Rough figures, taken from calculations and perturbed at random

formula & symmetry & case & method & remark & result \\
\hline
rutile GeO2 & - & nearest-neighbour pair of F occupying one O site and F occupying one O site & approximate HSE06 & - & binding energy of the neutral pair 0.05 eV \\
C & Fd-3m & Be_C-V_C pair & approximate HSE06 & - & transition level above valence band (-1/-2) 2.39 eV \\
diamond-cubic Ge & - & B-on-Ge substitution next to In on the Ge sublattice & approximate HSE06 & - & binding energy (positive if they attract) (Fermi level at the valence band's top) -0.11 eV \\
wurtzite AlN & - & Zr on Al's site next to a vacancy of Al & approximate HSE06 & v_Al can rearrange into a lower defect & binding energy with the Fermi level at the conduction band's bottom 0.98 eV \\
Al2O3 & R-3c & Cu interstitial, q = +2, corundum, unpaired electrons: 1 & approximate r2SCAN & - & migration barrier (in all three dimensions) 1.77 eV \\
bixbyite Y2O3 & - & single Ca atom replacing Y adjacent to a vacancy left by a missing O atom & approximate HSE06 & - & energy lowering upon pairing, Ca_Y(-1) + v_O(+2) → Ca_Y–v_O(+1) 0.85 eV \\
rhombohedral LaAlO3 & - & Ca at a site normally held by La immediately neighbouring H at an interstitial site & approximate HSE06 & - & pair binding energy at total charge +1 0.47 eV \\
InGaZnO4 & P2/m & W at a site normally held by In as a nearest neighbour of Mg on the Zn sublattice, an ordered alloy & approximate HSE06 & - & E_B (neutral) -0.22 eV \\